compound & method & remark & result \\
\hline
Ag(110)/1L MoSe$_{2}$ contact & ML-r2SCAN+rVV10 with HSE06 band edges & this method failed a lab check & n-type Schottky barrier height 0.44 eV \\
β-Al$_{0.25}$In$_{0.25}$Ga$_{1.5}$O$_{3}$/β-AlGaO$_{3}$ (substrate: β-Al$_{1.25}$In$_{0.25}$Ga$_{0.5}$O$_{3}$($\bar{2}$01)) & an ML model of a dielectric-dependent hybrid with spin–orbit coupling & this method failed a lab check & VBO (β-Al$_{0.25}$In$_{0.25}$Ga$_{1.5}$O$_{3}$ − β-AlGaO$_{3}$) 0.35 eV \\